Properties predicted by machine learning for possibly hypothetical materials (not first-principles results)

Within an ML model of a learned potential, amorphous Si67Ta33 oxynitride with 37% N is found to have a volumetric mass density of 4.48 g/cm3. amorphous silicon tantalum oxide (Ta/(Si+Ta) = 0.04) was studied in an ML model of a learned potential, where its volumetric mass density equals 2.39 g/cm3. Within an ML model of a learned potential, amorphous Si78Ti22 oxynitride with 18% N is found to have a volumetric mass density of 2.62 g/cm3. Within an ML model of a learned potential, amorphous Si46Sc34Y20 oxide is found to have a volumetric mass density of 3.42 g/cm3.